Wherever a method is named below, the value is a machine-learned estimate of what it would give, not a calculation or measurement. Some random noise has been added.

The entry for a single Fe interstitial at the interface between Y5Ge3 and Si(111) (remark: an idealized interface) records the ML-r2SCAN segregation energy (best interface site versus semiconductor bulk, negative values favour pile-up) as -2.3 eV.
Question: For the Ta interstitial paired with substitutional Bi on the O site at nearest-neighbour distance in InGaZnO4, what is the binding energy (drop in energy from two distant neutral defects to one neutral pair) in ML-HSE06? Answer: 1.05 eV.
Question: For one Au atom in an interstitial position at the buried interface of HfOs (relaxed from COD 1523505)-covered Si(110) (remark: an idealized interface), what is the dopant segregation energy (best interface site relative to the semiconductor interior, negative if the interface is preferred) in ML-r2SCAN? Answer: about -2.33 eV.
For a single Co interstitial as a nearest neighbour of Al at a site normally held by Ge in SiGe, ML-HSE06 gives the binding energy (neutral pair relative to its separate neutral parts, positive if bound) as 1.04 eV.
Turning to amorphous Hf0.6Mg0.4O1.6 on Si(001) with the Co_i defect at the interface (remark: an idealized interface; a learned potential made the glass), the ML-r2SCAN segregation energy per atom (most stable interface position minus a position inside the semiconductor) amounts to about 0.03 eV.
If ML-HSE06 is used for a vacant site bordered by one S and one Se in substitutional positions in silicon, the resulting cluster binding energy (isolated neutral vacancy and dopants minus the neutral cluster) is 5.7 eV.
Checked the ML-r2SCAN+rVV10 relaxed adhesion energy (work per area to split the interface, minimized over which surface keeps the impurity) for W2C(101) (ζ-Fe2N structure) covered first with 1.00 ML of B and then with Ag(111) (remark: this method has passed no lab check, and failed one on pairs that react) and got 1.70 J/m2.
According to ML-HSE06, the pair binding energy for a defect pair in 3C-SiC with W on the Si sublattice next to substitutional Hf on the Si site (remark: all defects neutral) equals 0.7 eV.
The ML-HSE06 value of the total complex binding energy (summed formation energies of the neutral constituents minus that of the neutral cluster) for a cluster of one B and two Sb substituted next to a vacancy in Ge (Fd-3m) is 3.22 eV.
In ML-r2SCAN, the segregation energy per atom (most stable interface position minus a position inside the semiconductor) associated with an interface between Cr and Ge(001) containing O at an interstitial site (remark: an idealized interface) is -1.3 eV.
[ML-HSE06] The complex binding energy (sum of the two neutral formation energies minus that of the neutral pair) for Sn on the Ge sublattice and the Re_Ge substitutional defect in adjacent positions in the SiGe, ordered as zinc blende (the real alloy is random) lattice is 0.26 eV.
For a system consisting of Au(001) bonded to NiSi(011) (MnP structure) with 6.0e14 atoms/cm² of Cl in between (remark: not checked against measurements), the ML-r2SCAN work of separation (relaxed, with the impurity staying on whichever surface gives the lower energy) is 0.0 J/m2.
Within ML-r2SCAN+rVV10, the work of adhesion (energy per area to part the interface into relaxed surfaces, leaving the impurity where the energy is lower) for the Ba(110)/MgSiN2(100) (β-NaFeO2 structure) interface with F impurities at 7.3e14 cm⁻² (remark: this method failed its lab check) comes to 1.39 J/m².
Note that the ML-r2SCAN+rVV10 relaxed interfacial work of separation for Sn(100) in contact with Ta2O5(100) (B-type pentoxide structure) across an interface containing 0.50 ML of Cl (remark: this method failed a lab check: a work of adhesion's change between two substrates) is 0.4 J/m2.
With ML-r2SCAN, the relaxed film-substrate work of separation for AgMg(110) on bixbyite-type In2O3(110) with O at 0.94 monolayer coverage trapped beneath the film (remark: not checked against measurements) is 0.4 J/m².
